Task: estimate the ML-r2SCAN+rVV10 with HSE06 band edges result for Sr(001) on rutile-structured MgF2(110).
Answer: n-type barrier height 1.3 eV

Task: estimate the ML-r2SCAN+rVV10 with HSE06 band edges result for Fe(110) on andalusite-structured Al2SiO5(101).
Answer: n-type barrier height 2.7 eV

Task: estimate the ML-r2SCAN+rVV10 with HSE06 band edges result for Cu(111) on scheelite-structured LiYF4(101).
Answer: n-type barrier height 4.3 eV

Q: What does ML-r2SCAN+rVV10 with HSE06 band edges give for Sr(111) on TiO2-terminated cubic perovskite-structured BaTiO3(001)?
A: The n-type barrier height is -0.2 eV.

Task: estimate the ML-r2SCAN+rVV10 with HSE06 band edges result for Ni(001) on trigonal boria-structured B2O3(01−11).
Answer: n-type barrier height 3.3 eV

Q: What does ML-r2SCAN+rVV10 with HSE06 band edges give for Au(001) on wurtzite-structured GaN(10−10)?
A: The n-type barrier height is 1.6 eV.

Task: estimate the ML-r2SCAN+rVV10 with HSE06 band edges result for Ca(111) on Si-terminated X1 oxyorthosilicate-structured La2SiO5(010).
Answer: n-type barrier height 1.1 eV

Task: estimate the ML-r2SCAN+rVV10 with HSE06 band edges result for Pt3Sn(111) on Nb2O5(111) (B-type pentoxide structure).
Answer: n-type barrier height 0.9 eV

Q: What does ML-r2SCAN+rVV10 with HSE06 band edges give for Au(001) on paratellurite-structured TeO2(101)?
A: The n-type barrier height is 1.8 eV.

Task: estimate the ML-r2SCAN+rVV10 with HSE06 band edges result for Re(0001) on Hf-ended SrHfO3(010) (orthorhombic perovskite structure).
Answer: n-type barrier height 2.4 eV

Task: estimate the ML-r2SCAN+rVV10 with HSE06 band edges result for Na(110) on Al-ended LiAlO2(101) (γ-LiAlO2 structure).
Answer: n-type barrier height 1.9 eV

Q: What does ML-r2SCAN+rVV10 with HSE06 band edges give for NiAl(110) on fluorite-structured CeO2(110)?
A: The n-type barrier height is 0.7 eV.

Q: What does ML-r2SCAN+rVV10 with HSE06 band edges give for Cd(0001) on fluorite-structured CaF2(111)?
A: The n-type barrier height is 3.5 eV.

Q: What does ML-r2SCAN+rVV10 with HSE06 band edges give for Co(0001) on HfO2(210) (polar orthorhombic hafnia type)?
A: The n-type barrier height is 2.7 eV.

Q: What does ML-r2SCAN+rVV10 with HSE06 band edges give for Au(001) on Ca-terminated orthorhombic perovskite-structured CaTiO3(010)?
A: The n-type barrier height is 1.9 eV.

Task: estimate the ML-r2SCAN+rVV10 with HSE06 band edges result for Pd(001) on SiC(110) (zinc blende type).
Answer: n-type barrier height 0.9 eV

Q: What does ML-r2SCAN+rVV10 with HSE06 band edges give for CuZn(110) on orthorhombic perovskite-structured LaGaO3(010)?
A: The n-type barrier height is 2.7 eV.

Task: estimate the ML-r2SCAN+rVV10 with HSE06 band edges result for Bi(0001) on CaWO4(001) (scheelite structure).
Answer: n-type barrier height 1.2 eV

Q: What does ML-r2SCAN+rVV10 with HSE06 band edges give for Ag(001) on scheelite-structured SrMoO4(001)?
A: The n-type barrier height is 0.8 eV.

Q: What does ML-r2SCAN+rVV10 with HSE06 band edges give for Mo(110) on Sr-terminated orthorhombic perovskite-structured SrSnO3(010)?
A: The n-type barrier height is -0.1 eV.

Q: What does ML-r2SCAN+rVV10 with HSE06 band edges give for Cu3Au(111) on scheelite-structured LiYF4(112)?
A: The n-type barrier height is 4.4 eV.

Q: What does ML-r2SCAN+rVV10 with HSE06 band edges give for W(110) on SrO-terminated cubic perovskite-structured SrTiO3(001)?
A: The n-type barrier height is 0.1 eV.

Task: estimate the ML-r2SCAN+rVV10 with HSE06 band edges result for Tl(0001) on ilmenite-structured MgTiO3(10−14).
Answer: n-type barrier height 0.8 eV

Task: estimate the ML-r2SCAN+rVV10 with HSE06 band edges result for Ga(010) on berlinite-structured GaPO4(01−12).
Answer: n-type barrier height 2.4 eV